Estimates for ideal, clean interfaces

Task: estimate the surrogate r²SCAN+rVV10 result for a cubic ScPt3 (100)/cubic AgCl (100) junction (remark: this method failed a lab check: work of separation).
Answer: work of separation per unit area 1.83 J m⁻²

Q: What does surrogate r²SCAN+rVV10 give for Fm-3m Ag(111) on Fm-3m CoSi2(111)?
A: The work of separation per unit area is 2.21 J m⁻².

Task: estimate the surrogate r²SCAN+rVV10 result for a tetragonal ZrGeO4 (112)/hexagonal Zr2N2S (0001) junction.
Answer: work of separation per unit area 2.72 J m⁻²

Q: What does surrogate r²SCAN+rVV10 give for a monoclinic NbAs2 (001)/cubic GaAs (110) junction (remark: this method failed a lab check: work of separation)?
A: The work of separation per unit area is 1.72 J m⁻².

Q: What does surrogate r²SCAN+rVV10 give for C2/m BaBiO3(111) on Pa-3 RuTe2(110)?
A: The work of separation per unit area is 1.49 J m⁻².

Task: estimate the surrogate r²SCAN+rVV10 result for a tetragonal Fe2B (101)/orthorhombic SrZnO2 (101) junction (remark: this method failed a lab check: work of separation).
Answer: work of separation per unit area 1.29 J m⁻²

Q: What does surrogate r²SCAN+rVV10 give for Y (0001) on WO3 (001) (remark: this method failed a lab check: a work of adhesion's change between two substrates)?
A: The interface separation energy is 3.85 J m⁻².

Q: What does surrogate r²SCAN+rVV10 give for a cubic Ir (111)/hexagonal MnSb (10-11) junction?
A: The work of separation per unit area is 3.32 J m⁻².